Machine-learning estimates, not calculations

1. Fd-3m NdMg2(100) on P3121 BaZnO2(01-12): ML-r²SCAN+rVV10 (remark: this method failed a lab check: work of separation) W_sep 1.85 J/m²
2. dititanium oxide (10-10)/Pd2B(010) junction: ML-r²SCAN+rVV10 W_sep 4.27 J/m²
3. I4/m Nb5Te4(110) on I4/mcm Fe2B(001): ML-r²SCAN+rVV10 W_sep 2.03 J/m²
4. discandium carbide (0001)/strontium yttrium oxide (100) junction: ML-r²SCAN+rVV10 (remark: this method failed a lab check: work of separation) W_sep 1.1 J/m²
5. NdPt2(110)/ZrRh3(100) junction: ML-r²SCAN+rVV10 W_sep 3.81 J/m²
6. Cmcm BaZnOS(110) on Pnma LaYO3(110): ML-r²SCAN+rVV10 W_sep 1.52 J/m²
7. pentatantalum trisilicide (110)/Mo3Ge(110) junction: ML-r²SCAN+rVV10 W_sep 5.25 J/m²
8. ditungsten boride (001)/HfMo2(110) junction: ML-r²SCAN+rVV10 W_sep 5.47 J/m²
9. iron platinum (101)/RbHoSe2(10-14) junction: ML-r²SCAN+rVV10 (remark: this method failed a lab check: work of separation) W_sep 1.31 J/m²
10. lead(111) coating on potassium chloride (110) (rock salt type): ML-r²SCAN+rVV10 (remark: this method failed a lab check: a work of adhesion's change between two substrates) W_sep 0.29 J/m²
11. tetragonal lead titanate (100)/BaMg2Bi2(0001) junction: ML-r²SCAN+rVV10 W_sep 1.34 J/m²
12. indium(001)/iron diphosphide (010) junction: ML-r²SCAN+rVV10 (remark: this method failed a lab check: work of separation) W_sep 1.51 J/m²